N-terminated antiperovskite-structured Ti3AlN(001) covered by Re(0001)
functional: ML-r2SCAN+rVV10
remark: this method failed a lab check
work of separation (WoS): 3.80 J/m²

TiSi2(001) (C54 type) covered by Ti(0001)
functional: ML-r2SCAN+rVV10
remark: this method failed a lab check
work of separation (WoS): 4.47 J/m²

Sr(001) on IrSi(011) (MnP structure)
functional: ML-r2SCAN+rVV10
remark: this method failed a lab check
work of separation (WoS): 2.32 J/m²

CuAu(101) on NaF(110) (rock salt structure)
functional: ML-r2SCAN+rVV10
remark: this method failed a lab check
work of separation (WoS): 0.55 J/m²

Ga-terminated 211 MAX-structured Ti2GaC(0001) covered by Rh(111)
functional: ML-r2SCAN+rVV10
remark: this method failed a lab check
work of separation (WoS): 4.53 J/m²

spinel-structured ZnAl2O4(001) covered by Ag(001)
functional: ML-r2SCAN+rVV10
remark: this method failed a lab check
work of separation (WoS): 0.75 J/m²

TaN(001) (rock salt type) covered by W(110)
functional: ML-r2SCAN+rVV10
remark: this method failed a lab check
work of separation (WoS): 3.99 J/m²

rock salt-structured ZrC(001) covered by CuAu(101)
functional: ML-r2SCAN+rVV10
remark: this method failed a lab check
work of separation (WoS): 2.21 J/m²

Ag(111) on Sc-ended ScB2(11−21) (aluminium diboride structure)
functional: ML-r2SCAN+rVV10
remark: this method failed a lab check
work of separation (WoS): 1.88 J/m²

Ti-terminated 211 MAX-structured Ti2AlC(0001) covered by Os(0001)
functional: ML-r2SCAN+rVV10
remark: this method failed a lab check
work of separation (WoS): 6.13 J/m²

ζ-Fe2N-structured Mo2C(101) covered by TiN(001)
functional: ML-r2SCAN+rVV10
remark: this method failed a lab check
work of separation (WoS): 3.00 J/m²

B-terminated aluminium diboride-structured AlB2(0001) covered by Ag(111)
functional: ML-r2SCAN+rVV10
remark: this method failed a lab check
work of separation (WoS): 2.24 J/m²

Ta-terminated TaN(0001) (ε-TaN type) covered by La(001)
functional: ML-r2SCAN+rVV10
remark: this method failed a lab check
work of separation (WoS): 3.35 J/m²

rock salt-structured NbN(001) covered by Ba(110)
functional: ML-r2SCAN+rVV10
remark: this method failed a lab check
work of separation (WoS): 1.15 J/m²

rock salt-structured SrO(001) covered by Mg(0001)
functional: ML-r2SCAN+rVV10
remark: this method failed a lab check
work of separation (WoS): 0.61 J/m²

Mo(110) on Si-ended CoSi(111) (FeSi structure)
functional: ML-r2SCAN+rVV10
remark: this method failed a lab check
work of separation (WoS): 4.54 J/m²